Estimated by a model fitted to DFT

Calculations on a tantalum digermanide (10-10) [P6222]/trimolybdenum silicide (110) [Pm-3n] stack with ML-predicted r²SCAN+rVV10 yield a separation work of 4.9 J m⁻².

Calculations on a scandium oxysulfide (0001) [P63/mmc]/RbErO2(0001) [R-3m] stack with ML-predicted r²SCAN+rVV10 yield a separation work of 0.3 J m⁻².

With ML-predicted r²SCAN+rVV10, we obtain for a molybdenum(100) [Im-3m]/dizirconium silicide (001) [I4/mcm] stack a separation work of 4.5 J m⁻².

Calculations on a Nb2Se(001) [C2/m]/MgCu2(100) [Fd-3m] stack with ML-predicted r²SCAN+rVV10 yield a separation work of 1.5 J m⁻².

With ML-predicted r²SCAN+rVV10, we obtain for Fm-3m TiN(100) on Fd-3m YIr2(100) a separation work of 2.1 J m⁻².

With ML-predicted r²SCAN+rVV10, we obtain for a HoHg(100) [Pm-3m]/SrZnF4(001) [I41/a] stack (remark: this method failed a lab check: work of separation) a separation work of 2.4 J m⁻².

With ML-predicted r²SCAN+rVV10, we obtain for a tungsten ditelluride (001) [Pmn21]/red lead (110) [Pbam] stack (remark: this method failed a lab check: work of separation) a separation work of 0.3 J m⁻².

Calculations on Pm-3m ThTe(111) on Fm-3m Ir2P(110) with ML-predicted r²SCAN+rVV10 yield a separation work of 3.5 J m⁻².

Calculations on a Nb2Se(001) [C2/m]/tantalum diboride (10-12) [P6/mmm] stack with ML-predicted r²SCAN+rVV10 yield a separation work of 2.1 J m⁻².

With ML-predicted r²SCAN+rVV10, we obtain for a copper dialuminide (101) [I4/mcm]/barium orthoplumbate (112) [I4/mmm] stack (remark: this method failed a lab check: work of separation) a separation work of 2.5 J m⁻².

Calculations on P4/mmm TiAl(101) on P-3m1 MgBe2N2(0001) with ML-predicted r²SCAN+rVV10 (remark: this method failed a lab check: work of separation) yield a separation work of 2.1 J m⁻².

With ML-predicted r²SCAN+rVV10, we obtain for F-43m TiNiSn(100) on P63/mmc InGaO3(11-20) a separation work of 2.3 J m⁻².

With ML-predicted r²SCAN+rVV10, we obtain for a HfIr3(111) [Pm-3m]/ruthenium diantimonide (101) [Pnnm] stack (remark: this method failed a lab check: work of separation) a separation work of 3.2 J m⁻².

With ML-predicted r²SCAN+rVV10, we obtain for a PtCoO2(11-20) [R-3m]/nickel monosilicide (111) [Pnma] stack a separation work of 3 J m⁻².

Calculations on a silica(001) [I-42d]/Ga2AsP(001) [P-4m2] [zincblende (100)] stack with ML-predicted r²SCAN+rVV10 yield a separation work of 1.1 J m⁻².

Calculations on P63/mmc Ru(0001) on P-3m1 PtSe2(0001) with ML-predicted r²SCAN+rVV10 yield a separation work of 2 J m⁻².